These calculated values have been blurred a little, so none is exact

Q: What does approximate HSE06 give for Ti on Hf's site next to a vacancy of O in monoclinic HfO2 (space group P21/c)?
A: The fixed-charge binding energy for Ti_Hf(-2) + v_O(0) → Ti_Hf–v_O(-2) is 0.3 eV.